| crystal | symmetry | case | method | result |
|---|---|---|---|---|
| Am1 O6 Ta2 | No. 12 | (40-3) face | ML-r2SCAN+rVV10 | surface energy 1.07 J/m2 |
| Cu1 N7 Sc2 Ti6 | No. 212 | - | ML-revTPSS | formation energy -1.72 eV/atom |